Estimates, from a fitted model

compound | ML-estimated H_V [GPa]
Ag<sub>6</sub>Ge<sub>3</sub>Sm<sub>2</sub> is 2.80
AsCuNiPt is 2.85
Tb<sub>0.95</sub>Eu<sub>0.05</sub>CrO<sub>4</sub> [I4<sub>1</sub>/amd, no. 141] is 8.4
NRh3Sc is 5.5
Ti<sub>0.08</sub>V<sub>0.92</sub>C is 32.1
Pt<sub>12</sub>S is 1.36
Be4Co is 8.3
AsCl<sub>8</sub>OSb is 0.92
B<sub>4</sub>H<sub>6</sub>Te<sub>3</sub> is 1.61
LuNaSrTe<sub>3</sub> is 1.35
B<sub>3</sub>Fe<sub>7</sub> is 12.2
Ca<sub>2</sub>Ga<sub>5</sub>Rh<sub>3</sub> is 4.95
La<sub>0.64</sub>Ho<sub>2.36</sub>NbO<sub>7</sub> [C222<sub>1</sub>, no. 20] is 8.4
CaN is 4.75
BaFe<sub>2</sub>Si<sub>2</sub> is 5.9
AgBi<sub>0.9</sub>Y<sub>0.1</sub>Se<sub>1.6</sub>S<sub>0.2</sub>Te<sub>0.2</sub> is 0.83
Er<sub>2</sub>Se<sub>5</sub>Sn is 2.68
HfPb<sub>2</sub> is 1.39
Ni0.4Fe0.4Cr0.196Hf0.004 [Fm-3m] is 1.91
Pd2Sb is 2.90
ErHB₄ is 19.9
In<sub>4</sub>PbTe<sub>3</sub> is 1.40
Pd<sub>4</sub>Pt<sub>2</sub>Sc<sub>2</sub>Si is 5.4
Tb<sub>2.6</sub>Dy<sub>0.4</sub>Ga<sub>5</sub>O<sub>12</sub> is 13.4
Al<sub>4</sub>C<sub>4</sub>Ge is 9.7
Mn2.15Ir5B1.9C0.1 is 6.5
ZrTaTiNbC4 is 29.3
Ti<sub>0.38</sub>Cr<sub>2.62</sub> is 8.2
Ca<sub>1.008</sub>Mg<sub>0.984</sub>Fe<sub>0.005</sub>Mn<sub>0.0026</sub>Zn<sub>0.0004</sub>C<sub>2</sub>O<sub>6</sub> [R-3, no. 148] is 3.71
HfSi<sub>0.94</sub>Ge<sub>0.06</sub>O<sub>4</sub> is 18.5
B<sub>2</sub>Fe<sub>2</sub>Ru is 12.0
Mo<sub>3</sub>Ni is 8.9